Surrogate-model predictions

* o-HfO2 (space group Pca21), complex of substitutional Mn on the Hf sublattice and Y at a Hf site: ML-HSE06 (remark: shallow levels aren't counted) ε(-3/-4) − E_V 5.07 eV
* 4H-SiC, Au_C substitution paired with substitutional I on the Si sublattice: ML-HSE06 (remark: shallow levels aren't counted) (0/-1) level measured from the valence band maximum 2.33 eV